Surrogate-model predictions

Q: What does ML-predicted r2SCAN+rVV10 give for HfSi2(021)/As2Te3(001) (remark: this method failed a lab check: work of separation)?
A: The work of separation is 1 J/m².

Task: estimate the ML-predicted r2SCAN+rVV10 result for Rb2Se(110)/CdTe(110).
Answer: work of separation 0.5 J/m²

Q: What does ML-predicted r2SCAN+rVV10 give for KBr(100)/BaO2(001)?
A: The work of separation is 0.32 J/m².

Task: estimate the ML-predicted r2SCAN+rVV10 result for TiH2(112)/Mg(10-11).
Answer: work of separation 1.47 J/m²

Q: What does ML-predicted r2SCAN+rVV10 give for perovskite CaSnO3(100)/CaF2(110)?
A: The work of separation is 1.22 J/m².

Q: What does ML-predicted r2SCAN+rVV10 give for hexagonal Co(0001)/VTc(110)?
A: The work of separation is 4.97 J/m².

Task: estimate the ML-predicted r2SCAN+rVV10 result for Au(100)/Co2MnGe(100).
Answer: work of separation 3.69 J/m²

Task: estimate the ML-predicted r2SCAN+rVV10 result for TiSe(10-10)/ScAlCO(01-12) (remark: this method failed a lab check: work of separation).
Answer: work of separation 0.45 J/m²

Task: estimate the ML-predicted r2SCAN+rVV10 result for Im-3m Fe(100) on Pnma SrZnO2(001) (remark: this method failed a lab check: work of separation).
Answer: work of separation 1.93 J/m²

Task: estimate the ML-predicted r2SCAN+rVV10 result for P-421c Pd4S(110) on R-3m TlBiS2(0001) (remark: this method failed a lab check: work of separation).
Answer: work of separation 1.51 J/m²

Task: estimate the ML-predicted r2SCAN+rVV10 result for AuSn(10-10)/FePt(101).
Answer: work of separation 2.21 J/m²

Task: estimate the ML-predicted r2SCAN+rVV10 result for SrZn2P2(0001)/Rb2O(111).
Answer: work of separation 0.4 J/m²

Task: estimate the ML-predicted r2SCAN+rVV10 result for α-W(100)/K2MgH4(001) (remark: this method failed a lab check: work of separation).
Answer: work of separation 0.81 J/m²

Task: estimate the ML-predicted r2SCAN+rVV10 result for TmIn3(110)/Si(110) (remark: this method failed a lab check: work of separation).
Answer: work of separation 2.13 J/m²

Q: What does ML-predicted r2SCAN+rVV10 give for VNi3(001)/CoPt(001)?
A: The work of separation is 5.26 J/m².

Q: What does ML-predicted r2SCAN+rVV10 give for MoC(10-10)/SrS2(001) (remark: this method failed a lab check: work of separation)?
A: The work of separation is 1.99 J/m².

Q: What does ML-predicted r2SCAN+rVV10 give for P6/mmm LaZn5(0001) on Pm-3n V3Si(110)?
A: The work of separation is 3.65 J/m².

Task: estimate the ML-predicted r2SCAN+rVV10 result for Pb(100)/YNi2(100).
Answer: work of separation 2.17 J/m²

Task: estimate the ML-predicted r2SCAN+rVV10 result for Pt2Ge(10-10)/PaN(100).
Answer: work of separation 3.43 J/m²

Task: estimate the ML-predicted r2SCAN+rVV10 result for I4/mcm Nb5Si3(101) on I4/mmm RbAgO(101) (remark: this method failed a lab check: work of separation).
Answer: work of separation 2.05 J/m²

Task: estimate the ML-predicted r2SCAN+rVV10 result for Cmcm BaPd(010) on P63/mmc PtSn(10-11).
Answer: work of separation 1.76 J/m²

Q: What does ML-predicted r2SCAN+rVV10 give for SmRh(100)/triclinic HfZrO4(101) [baddeleyite (-101)] (remark: this method failed a lab check: work of separation)?
A: The work of separation is 2.26 J/m².

Task: estimate the ML-predicted r2SCAN+rVV10 result for Hf2N2S(0001)/cubic GeTe(100).
Answer: work of separation 0.52 J/m²

Task: estimate the ML-predicted r2SCAN+rVV10 result for P-6m2 ZrTe(10-11) on P4/mmm FePd(101).
Answer: work of separation 2.68 J/m²